Within ML-DFT-r2SCAN, ZnCa₃Si₅O₁₄ (space group P321) (at 300 K) is found to have an isotopically pure lattice thermal conductivity of 1.89 W/(m·K).

Within ML-DFT-r2SCAN, calcium aluminum silicon nitride (space group Cc) (at 300 K) is found to have an isotopically pure lattice thermal conductivity of 21.9 W/(m·K).

Within ML-DFT-r2SCAN, CdMgSr₂AsBr₅ (space group R3̄m) is found to have a κL (avg., isotopically pure, 300 K, r2SCAN-BTE) of 0.97 W/(m·K).

Within ML-DFT-r2SCAN, Cr₂NbY₅O₁₆ (space group P2/c) (temperature: 300) is found to have a κL (avg., isotopically pure, 300 K, r2SCAN-BTE) of 1.66 W/(m·K).

Within ML-DFT-r2SCAN, NbGaCa₂O₆ (space group Fm3̄m) (at 300 K) is found to have an isotopically pure lattice thermal conductivity of 4.7 W/(m·K).

Cu6HfTaSe7Br (space group Cm) was studied in ML-r2SCAN+rVV10, where its κL (avg., isotopically pure, 300 K, r2SCAN-BTE) equals 1.62 W/(m·K).

Y2AgCuO4 (space group I4/mmm) (at 300 K) was studied in ML-DFT-r2SCAN, where its isotopically pure lattice thermal conductivity equals 9.2 W/(m·K).

Within ML-r2SCAN+U, In₆Al₈GdLaO₂₄ (space group C2/c) (at 300 K) is found to have an isotopically pure lattice thermal conductivity of 4.6 W/(m·K).

Within ML-DFT-r2SCAN, RhSO₄I (space group P1̄) (at 300 K) is found to have an isotopically pure lattice thermal conductivity of 4.1 W/(m·K).

Within ML-DFT-r2SCAN, SnZn₂SiAs₄ (space group I4̄) is found to have a κL (avg., isotopically pure, 300 K, r2SCAN-BTE) of 16.0 W/(m·K).

Within ML-DFT-r2SCAN, Nb2O5 (space group C2/c) (temperature: 300) is found to have a κL (avg., isotopically pure, 300 K, r2SCAN-BTE) of 7.1 W/(m·K).

Within ML-r2SCAN+rVV10, Na₂KBS₃ (space group Pmmn) (at 300 K) is found to have an isotopically pure lattice thermal conductivity of 0.83 W/(m·K).

Ge₃HfO₈ (space group Pbam) (at 300 K) was studied in ML-DFT-r2SCAN, where its isotopically pure lattice thermal conductivity equals 19.0 W/(m·K).

Within ML-DFT-r2SCAN, Mo₂TmSbO₉ (space group C2/c) is found to have a κL (avg., isotopically pure, 300 K, r2SCAN-BTE) of 1.34 W/(m·K).

matlockite-type terbium oxide chloride (at 300 K) was studied in ML-DFT-r2SCAN, where its isotopically pure lattice thermal conductivity equals 5.5 W/(m·K).

Within ML-DFT-r2SCAN, Ba2CaFe6O12 (space group R-3) (at 300 K) is found to have an isotopically pure lattice thermal conductivity of 3.14 W/(m·K).

Within ML-DFT-r2SCAN, Sr₄SbF₅ (space group Immm) (at 300 K) is found to have an isotopically pure lattice thermal conductivity of 2.05 W/(m·K).

MnS₃O₉ (space group Cc) (at 300 K) was studied in ML-r2SCAN+U, where its isotopically pure lattice thermal conductivity equals 0.73 W/(m·K).

GdTmCdBr4O2 (space group R3) (temperature: 300) was studied in ML-r2SCAN+D4, where its κL (avg., isotopically pure, 300 K, r2SCAN-BTE) equals 1.65 W/(m·K).

Within ML-DFT-r2SCAN, Ba₆SnGePd₂O₁₂ (space group R3̄c) (at 300 K) is found to have an isotopically pure lattice thermal conductivity of 2.48 W/(m·K).

InScGd₃BS₉ (space group C2/c) (at 300 K) was studied in ML-DFT-r2SCAN, where its isotopically pure lattice thermal conductivity equals 1.18 W/(m·K).

Within ML-r2SCAN+U, V₂B₂O₅ (space group Pna2₁) (at 300 K) is found to have an isotopically pure lattice thermal conductivity of 18.4 W/(m·K).

PaCsAs₂ (space group P6₃/mmc) (temperature: 300) was studied in ML-r2SCAN+rVV10, where its κL (avg., isotopically pure, 300 K, r2SCAN-BTE) equals 3.5 W/(m·K).

Cs3Cr2I9 (space group R-3c) (at 300 K) was studied in ML-r2SCAN+U+rVV10, where its isotopically pure lattice thermal conductivity equals 0.37 W/(m·K).

Within ML-DFT-r2SCAN, Au₂SrF₈ (space group P4/mcc) (at 300 K) is found to have an isotopically pure lattice thermal conductivity of 1.36 W/(m·K).

Within ML-DFT-r2SCAN, Be₃C₂O₇ (space group P2₁) (temperature: 300) is found to have a κL (avg., isotopically pure, 300 K, r2SCAN-BTE) of 26.9 W/(m·K).

Within ML-DFT-r2SCAN, Cd₅Se₄S (space group P3m1) is found to have a κL (avg., isotopically pure, 300 K, r2SCAN-BTE) of 5.4 W/(m·K).

Within ML-DFT-r2SCAN, Y₂Ag₂O₄ (space group P1̄) (at 300 K) is found to have an isotopically pure lattice thermal conductivity of 6.8 W/(m·K).

Within ML-DFT-r2SCAN, zinc diphosphate (space group C2/m) is found to have a κL (avg., isotopically pure, 300 K, r2SCAN-BTE) of 2.64 W/(m·K).

Within ML-r2SCAN+U, MnSi₂O₆ (space group P4₂/mnm) (at 300 K) is found to have an isotopically pure lattice thermal conductivity of 47 W/(m·K).

Within ML-r2SCAN+rVV10, Ca₂SeCl₂ (space group P3̄m1) is found to have a κL (avg., isotopically pure, 300 K, r2SCAN-BTE) of 4.2 W/(m·K).

Within ML-r2SCAN+U+rVV10, yttrium(III) bromide (space group R3̄) (at 300 K) is found to have an isotopically pure lattice thermal conductivity of 0.92 W/(m·K).